The numbers that follow are not calculations or measurements: all are machine-learned estimates of what the specified method would give. Some random noise has been added.

The value we adopt for the surrogate hybrid DFT (HSE06) binding energy (positive if they attract) (between neutral defects) of a vacancy of Ge next to Mo on Ge's site in rutile GeO2 (P42/mnm) is 3.7 eV.
The table lists the surrogate hybrid DFT (HSE06) E_bind (positive means attraction) for neutral defects for a Ga substitutional adjacent to Au in an interstitial position in diamond-cubic Ge (Fd-3m) as 1.1 eV.
The E_bind for neutral defects (> 0 is attractive) that surrogate hybrid DFT (HSE06) assigns to a pair made of a substitutional Fe impurity and a Li interstitial defect (Fe_Si–Li_i) in Si is 1.3 eV.
Going by surrogate hybrid DFT (HSE06), the pair binding energy for neutral defects (positive = bound) for a Ta interstitial adjacent to Ta incorporated on the Al sublattice (Ta_i–Ta_Al) in alpha-aluminium oxide (R-3c, rhombohedral) should be 2.50 eV.
Q: What is the surrogate hybrid DFT (HSE06) total binding energy (fully separated minus clustered, neutral charge states throughout) for a vacancy whose nearest neighbours include two Ga and two B in diamond cubic Si (Fd-3m)? A: 3.76 eV.
Using surrogate hybrid DFT (HSE06), we find that the pair binding energy (positive if bound) for neutral pair from neutral constituents for the nickel–iron complex (Ni_i–Fe_Si) in zinc blende Si0.5Ge0.5 (ordered alloy) is 1.6 eV.
The surrogate hybrid DFT (HSE06) data give the association energy for neutral defects (> 0 is attractive) for a vacancy on the C sublattice next to a Ru interstitial in 3C-CSi as about 5.2 eV.
For In occupying one Si site where YH2 meets Si(100) (remark: an idealized interface), the dopant segregation energy expected from surrogate DFT (r2SCAN) is -1.3 eV.
Note on an yttrium-for-cadmium substitution adjacent to a ruthenium interstitial (Y_{Cd}–Ru_{i}) in cadmium telluride (CdTe): binding energy (positive means attraction) for neutral defects with surrogate hybrid DFT (HSE06) is about 1.6 eV.
For reference, the surrogate hybrid DFT (HSE06) binding energy (positive if they attract) (between neutral defects) for As on O's site next to interstitial C in monoclinic ZrO2 (P21/c) is 0.9 eV.
The interfacial work of separation (both surfaces relaxed, impurity retained by the one that binds it more strongly) for Sr-terminated SrHfO3(101) (orthorhombic perovskite type) covered first with 8.3e14 atoms/cm² of S and then with Co(0001) (remark: not checked against measurements), according to surrogate DFT (r2SCAN), is about 0.1 J/m^2.
The surrogate DFT (r2SCAN) result for the relaxed work of separation (impurity left on the energetically preferred surface) of the interface between Ir(001) and ZnO(10-10) (wurtzite type) containing a sheet density of 1.2e15 Al atoms per cm² (remark: not checked against measurements) is 2.2 J/m^2.
The surrogate hybrid DFT (HSE06) result for the trapping energy (energy released when the neutral cluster binds one more neutral interstitial) of interstitial H bound to a vacancy whose nearest neighbours include one Be in silicon is about 2.6 eV.
Turning to the Se_Si substitutional defect at the Si(100) face beneath a layer of Sc2Pt (remark: an idealized interface), the surrogate DFT (r2SCAN) segregation energy (final minus initial energy as the dopant leaves the semiconductor interior for the best interface site) amounts to about -3.32 eV.
